Wherever a method is named below, the value is a machine-learned estimate of what it would give, not a calculation or measurement. Some random noise has been added.

Going by estimated HSE06 hybrid DFT, the binding energy (positive if they attract) (between neutral defects) for the (Nb<sub>i</sub>–Ni<sub>Ge</sub>) defect complex in zinc blende Si<sub>0.5</sub>Ge<sub>0.5</sub> (an ordered alloy) should be about 2.2 eV.
[estimated r2SCAN+rVV10] The relaxed separation work (lower of the values for leaving the impurity on the film or on the substrate) for the tantalum(110)/rock salt-type zirconium nitride (001) stack with a sheet density of 5.7e14 H atoms per cm² between the layers (remark: this method has passed no lab check, and failed one on pairs that react) is about 2.6 J/m^2.
As for a Ru interstitial adjacent to Mo on the B site in h-BN, the pair binding energy (neutral defects, energy cost of separating the pair) with estimated HSE06 hybrid DFT comes out at about 1.40 eV.
The short answer is that the estimated r2SCAN meta-GGA segregation energy per dopant atom for an interstitial Cu atom in the interfacial region of ScPt/SiGe(100) (remark: an idealized interface) is -1.7 eV.
Property: segregation energy; system: the Na interstitial at the plane of contact between vanadium nitride and silicon(110) (remark: an idealized interface); estimated r2SCAN meta-GGA value: -1.9 eV.
Property: E_bind (positive = bound) for neutral defects; system: a complex of a substitutional Sb impurity and a substitutional Mn impurity in germanium; estimated HSE06 hybrid DFT value: 1.4 eV.
Question: For cobalt aluminide (110)/WSi-terminated W5Si3-type pentatungsten trisilicide (110) with S at an areal density of 8.2 nm^-2 between film and substrate (remark: not checked against measurements), what is the work of separation in estimated r2SCAN meta-GGA? Answer: 0.91 J/m^2.
System: the aluminum(111)/molybdenum disilicide-type molybdenum disilicide (101) stack with 6.2 atoms of O per square nanometre between the layers (remark: not checked against measurements); functional: estimated r2SCAN meta-GGA; relaxed separation work: about 1.2 J/m^2.
The predicted sequential binding energy (energy with which the preformed neutral cluster holds one further neutral interstitial) for a single W interstitial attached to the vacancy-dopant cluster GeV in Si-I, using estimated HSE06 hybrid DFT, is 3.2 eV.
Property: binding energy of the complex for neutral defects (positive = bound); system: Br on O's site next to interstitial Ti in rutile TiO2 (P42/mnm); estimated HSE06 hybrid DFT value: about -1.3 eV.
Using estimated r2SCAN meta-GGA, we find that the interfacial segregation energy for interstitial Sc sitting between the ScGa2 (relaxed from COD 1523235) film and the SiGe(100) surface (remark: an idealized interface) is -2.32 eV.
The estimated r2SCAN meta-GGA prediction for the segregation energy (minimum dopant energy over interface sites minus its energy within the semiconductor) of the pentatungsten trisilicide/silicon(111) interface with one Al atom in an interstitial position (remark: an idealized interface) is -2.4 eV.
Applied to the titanium nitride (001)/titanium dioxide (100) (rutile type) interface after the addition of C at 13.6 atoms per nm² (remark: not checked against measurements), estimated r2SCAN meta-GGA gives the relaxed work of separation (cost per unit area of detaching the film, with the impurity on the more favourable face) as 0.1 J/m^2.
Going by estimated HSE06 hybrid DFT, the pair binding energy (neutral pair from neutral constituents, energy cost of separating the pair) for the F(Si)-Y(Ge) associate in zinc-blende SiGe (an ordered alloy) should be 4.4 eV.
The estimated HSE06 hybrid DFT result for the pairing energy for neutral defects (energy released on pairing) of Ni on Ge's site next to Zr on Ge's site in diamond-cubic Ge (Fd-3m) is 1.54 eV.
For reference, the estimated r2SCAN meta-GGA interfacial work of separation (both surfaces relaxed, impurity retained by the one that binds it more strongly) for titanium nitride (001)/Zr-terminated aluminium diboride-type zirconium diboride (0001) with 4.8 B atoms per square nanometre between film and substrate (remark: not checked against measurements) is 2.69 J/m^2.
According to estimated HSE06 hybrid DFT, the pairing energy (neutral defects, positive if bound) for the complex formed by a S vacancy and a vanadium dopant on a Zn site in cubic zinc sulfide equals 1.6 eV.
